Source of all values: a machine-learned model estimating the named method's output, not calculations or measurements. Some random noise has been added.

The short answer is that the ML-predicted DFT-HSE06 complex binding energy (neutral defects, energy released on pairing) for Ni on Ge's site next to W on Ge's site in diamond-cubic Ge (Fd-3m) is about 0.83 eV.
ML-predicted DFT-HSE06 | Si containing Mo at an interstitial site attached to the vacancy-dopant cluster BiV (remark: all defects neutral) | stepwise interstitial binding energy | about 2.75 eV
ML-predicted DFT-HSE06 predicts the pairing energy (neutral pair from neutral constituents, positive = bound) for B on Ge's site next to interstitial Nb in zinc-blende SiGe (F-43m, an ordered alloy) to be 1.1 eV.
Result for a dopant-vacancy complex of composition SCV in diamond cubic elemental silicon (Fd-3m, #227), ML-predicted DFT-HSE06 level, cluster binding energy (isolated neutral vacancy and dopants minus the neutral cluster): 3.4 eV.
The ML-predicted DFT-HSE06 data give the sequential binding energy (energy with which the preformed neutral cluster holds one further neutral interstitial) for the defect in diamond cubic Si (#227) made by adding the O interstitial to a dopant-vacancy complex of composition Sb3V as 1.71 eV.
The ML-predicted DFT-HSE06 result for the binding energy (positive if they attract) (between neutral defects) of the As–Pd complex (As$_{\mathrm{Si}}$–Pd$_{\mathrm{Si}}$) in zinc-blende Si$_{0.5}$Ge$_{0.5}$ (ordered alloy phase) is about 1.75 eV.
We report the ML-predicted DFT-HSE06 binding energy of the complex (neutral pair from neutral constituents, positive if bound) for Zn on Ge's site next to interstitial Co in diamond-cubic Ge (Fd-3m) as about 1.4 eV.
Next is the (N_i–B_Si) defect complex in zincblende Si0.5Ge0.5 (ordered alloy structure), where ML-predicted DFT-HSE06 puts the binding energy of the complex (isolated defects minus complex) for neutral defects at about 0.8 eV.
Here the binding energy (positive if they attract) (between neutral defects) for F on Ge's site next to interstitial N in diamond-cubic Ge (Fd-3m) is given by ML-predicted DFT-HSE06 as about 2.5 eV.
ML-predicted DFT-HSE06 puts the total binding energy for a vacancy with one P and one Ga on neighbouring lattice sites in diamond cubic Si (remark: all defects neutral) at 2.9 eV.
Modelling the Pd(Ge)–Mo(i) center in germanium with ML-predicted DFT-HSE06, one finds that the binding energy E_b for neutral pair from neutral constituents (energy cost of separating the pair) is 1.98 eV.
We report the ML-predicted DFT-HSE06 E_b (> 0 is attractive) for neutral pair from neutral constituents for Al on Si's site next to Nb on Si's site in diamond cubic Si (Fd-3m) as 0.7 eV.
Note on a dopant-vacancy complex of composition Zn3PV in diamond-cubic germanium (remark: all defects neutral): overall binding energy with ML-predicted DFT-HSE06 is about 4.2 eV.
The binding energy of the complex (energy released on pairing) for neutral pair from neutral constituents obtained with ML-predicted DFT-HSE06 for the (B(Si) + Hf(Si)) complex in Si-I is about 1.0 eV.
The predicted binding energy (positive if they attract) (between neutral defects) for an Al–Pt defect pair (Al_Si–Pt_Ge) in zinc-blende Si0.5Ge0.5 (ordered arrangement of the alloy atoms), using ML-predicted DFT-HSE06, is about 0.14 eV.
